ML-r2SCAN+U shifted to the HSE06 gap predicts that rhombohedral Ca6FeCrB6O18 [#148] has a n(0) of 1.77.